Estimates for ideal, clean interfaces

Within surrogate r2SCAN+rVV10, a silver(100)/osmium diphosphide (101) junction (remark: this method failed a lab check: work of separation) is found to have a work of separation of 2.03 J m-2.
Within surrogate r2SCAN+rVV10, a diiron boride (001)/titanium diboride (0001) junction is found to have a work of separation of 5.74 J m-2.